Machine-learning estimates, not calculations

tetragonal W2B(001)/antifluorite Mg2Si(111) stack / surrogate r2SCAN+rVV10 (remark: this method failed a lab check: work of separation) / work of separation: 2.48 J/m²
P4/mmm MnPt(110) on P-3m1 Zr5Te6(10-10) / surrogate r2SCAN+rVV10 / work of separation: 2 J/m²
tetragonal CuMnAs(001)/cubic Ti2C(100) stack / surrogate r2SCAN+rVV10 / work of separation: 3.14 J/m²
Pm-3m SrHg(110) on Pm-3m MgPd(111) / surrogate r2SCAN+rVV10 / work of separation: 2.12 J/m²
cubic CoSi(111)/CsCl-type TmTl(111) stack / surrogate r2SCAN+rVV10 / work of separation: 3.14 J/m²
bcc Na(110)/cubic ThN(110) stack / surrogate r2SCAN+rVV10 / work of separation: 0.82 J/m²
F-43m ZnSe(111)B on P-3m1 MgBr2(0001) / surrogate r2SCAN+rVV10 / work of separation: 0.28 J/m²
cubic SnTe(111)/rhombohedral NaHoS2(0001) stack / surrogate r2SCAN+rVV10 / work of separation: 0.63 J/m²
tetragonal SrWO4(101)/antifluorite Li2O(111) stack / surrogate r2SCAN+rVV10 / work of separation: 0.58 J/m²
Fm-3m Ca(100) on I4/mmm Sr2TiO4(001) / surrogate r2SCAN+rVV10 (remark: this method failed a lab check: work of separation) / work of separation: 1.37 J/m²
Fm-3m Cu(110) on P-3m1 MgI2(0001) / surrogate r2SCAN+rVV10 (remark: this method failed a lab check: work of separation) / work of separation: 0.41 J/m²
β-Mo2N(100)/CsCl-type TlCl(110) stack / surrogate r2SCAN+rVV10 (remark: this method failed a lab check: work of separation) / work of separation: 0.96 J/m²
C15 NdPt2(100)/tetragonal NbPd3(001) stack / surrogate r2SCAN+rVV10 / work of separation: 4.07 J/m²
β-Ta2N(0001)/rhombohedral PtTe(0001) stack / surrogate r2SCAN+rVV10 / work of separation: 2.47 J/m²
Ta(110) on ZnF2(100) / surrogate r2SCAN+rVV10 (remark: this method has passed no lab check, and failed one on pairs that react) / work of separation: 2.32 J/m²
R-3m Bi(0001) on Cmcm HfGe2(010) / surrogate r2SCAN+rVV10 / work of separation: 0.96 J/m²
TiAl(101) on VN(110) (rock salt structure) / surrogate r2SCAN+rVV10 (remark: this method has passed no lab check, and failed one on pairs that react) / work of separation: 3.76 J/m²
fcc Cu(110)/tetragonal AuI(001) stack / surrogate r2SCAN+rVV10 (remark: this method failed a lab check: work of separation) / work of separation: 0.78 J/m²
orthorhombic Pd3Te2(110)/monoclinic MgGeO3(11-1) stack / surrogate r2SCAN+rVV10 (remark: this method failed a lab check: work of separation) / work of separation: 0.85 J/m²
Hf(0001) on Ti-terminated Ti2AlC(0001) / surrogate r2SCAN+rVV10 (remark: this method has passed no lab check, and failed one on pairs that react) / work of separation: 4.2 J/m²
cubic Li2Se(110)/γ-Sr2GeSe4(100) stack / surrogate r2SCAN+rVV10 / work of separation: 0.58 J/m²
cubic antiperovskite Ca3PN(110)/cubic BP(100) stack / surrogate r2SCAN+rVV10 / work of separation: 1.34 J/m²
Tl(0001) on NbN(001) / surrogate r2SCAN+rVV10 (remark: this method has passed no lab check, and failed one on pairs that react) / work of separation: 1.05 J/m²
C15 YRh2(110)/fluorite CaF2(110) stack / surrogate r2SCAN+rVV10 (remark: this method failed a lab check: work of separation) / work of separation: 1.19 J/m²
orthorhombic Nb2C(201)/cubic SrMg(111) stack / surrogate r2SCAN+rVV10 / work of separation: 2.59 J/m²
cubic LaH2(110)/tetragonal SnO2(110) stack / surrogate r2SCAN+rVV10 (remark: this method failed a lab check: work of separation) / work of separation: 2.33 J/m²
hcp Er(0001)/orthorhombic NiSi(111) stack / surrogate r2SCAN+rVV10 / work of separation: 3.89 J/m²
hexagonal LaZn5(10-10)/hcp Lu(10-10) stack / surrogate r2SCAN+rVV10 / work of separation: 2.99 J/m²
bcc Na(111)/hexagonal MoS2(0001) stack / surrogate r2SCAN+rVV10 (remark: this method failed a lab check: work of separation) / work of separation: 0.8 J/m²
C15 YNi2(110)/hexagonal Ho(10-11) stack / surrogate r2SCAN+rVV10 / work of separation: 3.27 J/m²
cubic ZrRu(100)/orthorhombic MgB4(001) stack / surrogate r2SCAN+rVV10 (remark: this method failed a lab check: work of separation) / work of separation: 4.31 J/m²
tetragonal Ba2OTe(001)/rock-salt KF(100) stack / surrogate r2SCAN+rVV10 / work of separation: 0.27 J/m²